Surrogate-model predictions

Task: estimate the surrogate r2SCAN+rVV10 result for C2/c Cu6Sn5(110) on Pm-3m TiIr3(110).
Answer: work of interfacial separation 3.95 J m-2

Q: What does surrogate r2SCAN+rVV10 give for cubic Sc<sub>4</sub>C<sub>3</sub>(110) grown on cubic RbH(110)?
A: The work of interfacial separation is 1.15 J m-2.

Task: estimate the surrogate r2SCAN+rVV10 result for NbN(110) (rock salt structure) with a Cu(001) overlayer (remark: this method has passed no lab check, and failed one on pairs that react).
Answer: work of separation (WoS) 2.97 J m-2

Q: What does surrogate r2SCAN+rVV10 give for P6/mmm LaGa2(0001) on C2/m TaTe2(20-1)?
A: The work of interfacial separation is 1.81 J m-2.

Q: What does surrogate r2SCAN+rVV10 give for hexagonal NbN(10-10) grown on trigonal Ni<sub>2</sub>In<sub>3</sub>(0001)?
A: The work of interfacial separation is 1.15 J m-2.

Task: estimate the surrogate r2SCAN+rVV10 result for cubic ZrMo<sub>2</sub>(110) grown on tetragonal TiAl<sub>3</sub>(112).
Answer: work of interfacial separation 3.71 J m-2

Task: estimate the surrogate r2SCAN+rVV10 result for hexagonal Mg(10-10) grown on C15 NdMg<sub>2</sub>(100).
Answer: work of interfacial separation 1.56 J m-2

Q: What does surrogate r2SCAN+rVV10 give for hexagonal TiB<sub>2</sub>(10-11) grown on tetragonal Ti<sub>2</sub>N(110)?
A: The work of interfacial separation is 3.82 J m-2.

Task: estimate the surrogate r2SCAN+rVV10 result for cubic KZnF<sub>3</sub>(110) grown on orthorhombic ThS<sub>2</sub>(011).
Answer: work of interfacial separation 1.47 J m-2

Task: estimate the surrogate r2SCAN+rVV10 result for Cmcm Zr3AlN(021) on R-3m Sr2NI(10-14) (remark: this method failed a lab check: work of separation).
Answer: work of interfacial separation 1.14 J m-2

Q: What does surrogate r2SCAN+rVV10 give for cubic TbHg(100) grown on cubic ZrO<sub>2</sub>(110) (remark: this method failed a lab check: work of separation)?
A: The work of interfacial separation is 2.12 J m-2.

Q: What does surrogate r2SCAN+rVV10 give for hexagonal NbB<sub>2</sub>(0001) grown on rutile RuO<sub>2</sub>(100)?
A: The work of interfacial separation is 4.92 J m-2.

Q: What does surrogate r2SCAN+rVV10 give for orthorhombic CaSO<sub>4</sub>(001) grown on trigonal InSiTe<sub>3</sub>(0001)?
A: The work of interfacial separation is 0.23 J m-2.

Q: What does surrogate r2SCAN+rVV10 give for body-centered tetragonal In(001) grown on delafossite PtCoO<sub>2</sub>(11-20)?
A: The work of interfacial separation is 2.11 J m-2.

Q: What does surrogate r2SCAN+rVV10 give for trigonal ZrTe<sub>2</sub>(0001) grown on α-Ti<sub>2</sub>Se(110)?
A: The work of interfacial separation is 1.62 J m-2.

Q: What does surrogate r2SCAN+rVV10 give for Fm-3m ThN(111) on Pbcn W2C(101)?
A: The work of interfacial separation is 3.91 J m-2.